Estimates from a network trained on simulations for possibly hypothetical materials:

| Crystal | Symmetry | Functional | Result |
|---|---|---|---|
| Ti2Ni3Sn2 | R3m, rhombohedral | ML-r2SCAN meta-GGA | magnetic energy difference ΔE = E_other − E_FM (lowest-energy other order) 2 meV per magnetic atom |
| SrRhP | P-1 | ML-r2SCAN meta-GGA | frequency of the highest phonon mode 389 cm^-1 |